Machine-learning estimates, not calculations

We ran ML-predicted r²SCAN+rVV10 on CdO(100) deposited on Y₆WO₁₂(011̄2) and found that its work of separation (WoS) is 1.1 J/m^2.

When Ta(110) deposited on YPtSb(110) is calculated with ML-predicted r²SCAN+rVV10 (remark: this method failed a lab check: work of separation), the work of separation (WoS) is 3.4 J/m^2.

We ran ML-predicted r²SCAN+rVV10 on P63/mmc Ti2AlC(0001) on Fm-3m Mg2Ge(110) (remark: this method failed a lab check: work of separation) and found that its work of separation (WoS) is 2.7 J/m^2.

We ran ML-predicted r²SCAN+rVV10 on P4/mbm Nb3B2(100) on I4/mcm Zr2Ni(101) and found that its work of separation (WoS) is 4.3 J/m^2.

We ran ML-predicted r²SCAN+rVV10 on Ti₃Al(101̄0) deposited on NbB(111) and found that its work of separation (WoS) is 4.7 J/m^2.

We ran ML-predicted r²SCAN+rVV10 on P-6m2 ZrTe(11-20) on I4/mmm TiGa3(001) and found that its work of separation (WoS) is 2.2 J/m^2.

We ran ML-predicted r²SCAN+rVV10 on V₅Si₃(100) deposited on Co₂Si(001) and found that its work of separation (WoS) is 4.6 J/m^2.

When Pmmn CuTe(001) on P4/mmm TaRu(110) is calculated with ML-predicted r²SCAN+rVV10, the work of separation (WoS) is 1.9 J/m^2.

We ran ML-predicted r²SCAN+rVV10 on NiAs(101̄0) deposited on monoclinic HfO₂(101̄) (remark: this method failed a lab check: work of separation) and found that its work of separation (WoS) is 0.6 J/m^2.